A fitted model's guesses for materials that may not exist.

At the ML-r2SCAN level, InGa2Co4Cu15Ni2 (#10) shows an interband ε2 (5 eV) of 6.76.
According to ML-r²SCAN+rVV10, LaSnSe (lanthanum tin selenide) (#139) has an interband ε2 (5 eV) of 8.8.
According to ML-r2SCAN, intermetallic LaFe2Al2 (#129) has an interband ε2 (5 eV) of 6.62.
According to ML-r2SCAN, intermetallic AlRu2Sn2 (#59) has an interband ε2 (5 eV) of 13.5.
At the ML-r2SCAN level, intermetallic LaPt2Mg2 (#139) shows an interband ε2 (5 eV) of 5.68.
According to ML-r2SCAN, Pt6Ti2B (platinum titanium boride) (#225) has an interband ε2 (5 eV) of 8.6.
At the ML-r2SCAN level, Ca9Y3Al3CuRu8 (#123) shows an interband ε2 (5 eV) of 4.94.
According to ML-r2SCAN, intermetallic Mg2Ni9Sn (#123) has an interband ε2 (5 eV) of 6.86.